Approximate values from a learned model:

Compound	Space group	Case	Functional	Remark	Result
cubic LaNi$_3$	#221	(211)-oriented surface	ML-r²SCAN	-	surface energy 0.81 J/m²
SrO(110)/TiN(001) interface	-	-	ML-r2SCAN+rVV10 with HSE06 band edges	-	electron barrier 0.78 eV
1L WS$_2$/NiTe$_2$	-	-	ML-r2SCAN+rVV10 with HSE06 band edges	this method failed a lab check	electron barrier 0.84 eV
bilayer of Hf$_3$WSe$_8$	-	-	ML-r2SCAN+rVV10	this method failed a lab check	work of separation 0.309 J/m²
orthorhombic strontium chloride	#60	-	ML-r²SCAN	-	hole mass 4.1 m_e
La$_3$Mg/amorphous HfO$_2$ interface	-	-	ML-r²SCAN	a learned potential made the glass	unrelaxed work of separation 2.93 J/m²
P4/mmm Ba$_2$Nb$_5$O$_9$(001) contact on Pna2$_1$ BiInO$_3$(010), coincidence cell 2	-	-	ML-r2SCAN+rVV10 with HSE06 band edges	this method failed a lab check	electron barrier 1.15 eV
Cmcm ZrSi2(010) on Cmcm AgCuS(001)	-	-	ML-r2SCAN+rVV10 with HSE06 band edges	this method failed a lab check	electron barrier 0.60 eV
R$\bar{3}$m HgIn(10$\bar{1}$4)/P$\bar{3}$m1 La$_2$O$_3$(01$\bar{1}$1)	-	-	ML-r2SCAN+rVV10	this method failed a lab check	work of separation 0.71 J/m²
SnGeTe3	P-31m	(0001) surface	ML-r²SCAN	-	work function 5.04 eV
monoclinic SrMg$_3$Cd$_2$Bi$_2$Sb$_2$	#10	-	ML-r²SCAN	-	bulk modulus 38.8 GPa
tetragonal Rh$_2$MnGa	#139	-	ML-HSE06	-	estimated band gap 0.00 eV